# Values estimated by a neural network for materials that may not exist (not calculations)

[ML-DFT-HSE06] CoC4N6 (space group P42/mnm, #136): electronic permittivity = 2.8
[ML-DFT-r2SCAN] Pt2SnO6 (space group C2/m, #12): electronic permittivity = 6.0
[ML-DFT-r2SCAN] TlHg3As2Cl3 (space group Pbcm, #57): electronic permittivity by r2SCAN = 6.6
[ML-DFT-r2SCAN] AlTi2V2S8 (space group Imm2, #44): electronic permittivity by r2SCAN = 11
[ML-DFT-HSE06] Be3Zn3HgTe7 (space group P2/c): electronic permittivity = 7.6
[ML-DFT-r2SCAN] Be8Hg3GeTe8Se4 (space group P-31c, #163): electronic permittivity by r2SCAN = 9
[ML-DFT-HSE06] CsAuO2 (space group Cmcm): electronic permittivity = 3.3
[ML-r²SCANh] LiTi2Ga3Fe6O18 (space group C2/m): electronic permittivity = 4.8
[ML-DFT-HSE06] GdB2O4(OH) (space group P21, #4): electronic permittivity = 3.1
[ML-DFT-HSE06] CaBiF5 (space group C2/c, #15): electronic permittivity = 2.4
[ML-DFT-r2SCAN] MgMnTiO4 (space group Imma, #74): electronic permittivity by r2SCAN = 5.0
[ML-DFT-HSE06] ordered CaAgAs0.5P0.5 (space group P-6m2, #187): electronic permittivity = 11
[ML-r²SCAN and r²SCAN+rVV10] Ba2LaGaO5 (space group P-1, #2): electronic permittivity = 3.8
[ML-DFT-HSE06] NaSb(PO4)2 (space group R-3, #148): electronic permittivity = 2.7
[ML-r²SCAN+rVV10 and PBEsol+U] PbPtS3 (space group Pnma, #62): electronic permittivity = 15
[ML-r²SCAN and r²SCAN+rVV10] Cs2CuTaSe4 (space group Fddd, #70): electronic permittivity = 4.4
[ML-DFT-HSE06] SrCu2S2 (space group Fddd, #70): electronic permittivity = 6.6
[ML-r²SCANh] C9H14N2O6 (space group P21, #4): electronic permittivity = 2.5
[ML-DFT-HSE06] Sr4CoO6 (space group R-3c, #167): electronic permittivity = 4.4
[ML-r²SCAN and r²SCAN+rVV10] C6H12N2S4 (space group C2/m, #12): electronic permittivity = 3.3
[ML-DFT-HSE06] In2FeCuGe4O14 (space group Imma, #74): electronic permittivity = 4.8
[ML-DFT-r2SCAN] monoclinic SrNb2O6: electronic permittivity by r2SCAN = 4.7
[ML-DFT-HSE06] NO3 (space group P-1, #2): electronic permittivity = 2.5
[ML-DFT-HSE06] KCaWReO8 (space group I-4, #82): electronic permittivity = 3.1